Machine-learning estimates, not calculations

ML-estimated r2SCAN+rVV10 run on film of Cd (0001) on Sc-terminated ScB2 (0001) (remark: this method has passed no lab check, and failed one on pairs that react) finished: interface separation energy = 2.15 J m⁻²
ML-estimated r2SCAN+rVV10 run on P6322 Ni3N(0001) on R-3m KErTe2(0001) (remark: this method failed a lab check: work of separation) finished: work of separation per unit area = 0.58 J m⁻²
ML-estimated r2SCAN+rVV10 run on cubic LaSb (100) on tetragonal AlInP2 (001) [zincblende (100)] (remark: this method failed a lab check: work of separation) finished: work of separation per unit area = 0.88 J m⁻²
ML-estimated r2SCAN+rVV10 run on cubic AcH2 (110) on scheelite-type CaZnF4 (112) (remark: this method failed a lab check: work of separation) finished: work of separation per unit area = 1.31 J m⁻²
ML-estimated r2SCAN+rVV10 run on face-centered cubic Rh (110) on orthorhombic Li2PdO2 (001) (remark: this method failed a lab check: work of separation) finished: work of separation per unit area = 1.64 J m⁻²
ML-estimated r2SCAN+rVV10 run on MgCu2-type YPt2 (110) on loellingite FeAs2 (010) (remark: this method failed a lab check: work of separation) finished: work of separation per unit area = 2.17 J m⁻²
ML-estimated r2SCAN+rVV10 run on Sc(0001) on NiSi(111) (MnP structure) (remark: this method has passed no lab check, and failed one on pairs that react) finished: interface separation energy = 4 J m⁻²
ML-estimated r2SCAN+rVV10 run on rhombohedral B6As (0001) on cubic SrSe (100) finished: work of separation per unit area = 0.9 J m⁻²
ML-estimated r2SCAN+rVV10 run on antifluorite K2Te (110) on orthorhombic Ag2SO4 (011) finished: work of separation per unit area = 1.14 J m⁻²
ML-estimated r2SCAN+rVV10 run on cementite-type Cr3C (001) on orthorhombic NiSi (001) finished: work of separation per unit area = 5.25 J m⁻²
ML-estimated r2SCAN+rVV10 run on Pnma CaSnO3(100) on Fd-3m MgSc2S4(110) finished: work of separation per unit area = 1.12 J m⁻²
ML-estimated r2SCAN+rVV10 run on monoclinic AlWO4 (20-1) on half-Heusler NbFeSb (110) finished: work of separation per unit area = 1.05 J m⁻²